Predictions of a model fitted to DFT.

1. K2SrOsO6 (space group I4/m, no. 87): ML-r2SCAN with spin–orbit coupling valence-band linear Rashba/Dresselhaus spin-splitting coefficient 0.0000 eV Å